Estimates, from a fitted model

# ML-estimated volume per atom [Å³]; ML-estimated bulk modulus [GPa]; ML-estimated elastic modulus [GPa]
NdB₂.₉₁N₀.₀₉O₆: 10.48 127 145
NH₅LaC₅O₉S₁.₉Se₀.₁: 12.09 25.3 30.7
Pb₂CuC₂Cl₂O₆: 15.57 41.1 48.6
Rb2NaI3: 43.8 12.5 15.0
MoMg₃N₄: 12.77 116 154
Li₂CsPO₄: 13.75 45.4 59
Ca2GdTaO6: 13.28 149 193
NaSi2Pb2O6F: 14.44 66 82
GaNi₂Tl: 15.70 113 134
ZrP₂Ba₃NO₆F: 16.43 71 100
Zn12S29: 19.65 50 67
Ba5Sm8Pd4O21: 14.80 133 159
Cu₅RbSe₃: 19.62 47.0 45.4
Cs3Cr3InO12: 18.96 25.8 33.8
Na₆Si₂S₇: 22.4 27.4 32.9
PtRb₂Br₆: 31.6 13.9 17.8
MgK₃BrO₇F₇: 15.67 21.7 27.7
LaAs4H4BrO8F8: 14.10 25.8 31.6
TiCuHIO5: 12.40 58 83
PdGa₃La₂: 22.4 73 86
Li₆PS₅Br: 18.86 31.2 40.1
Lu₀.₄La₁.₆Ni₅B₄: 12.62 155 196
RhLa₄Br: 31.5 40.4 41.7
monoclinic MoH₆C₃S₂O₆ [P2₁/m]: 11.74 13.2 21.4
Zr₃P₁₁: 17.52 104 157
SrCoB₂Ag₂O₆: 12.31 87 76
SnRb₃F₇: 18.41 27.1 33.3
orthorhombic Hf₂N₂O [Cmc2₁]: 13.38 194 208
Al₂Li: 17.39 59 69
BaSiHg₃N₄: 16.55 86 93
Fe₂Tl₂BaF₁₀: 16.21 38.2 44.4
ErCsO₂: 18.17 88 122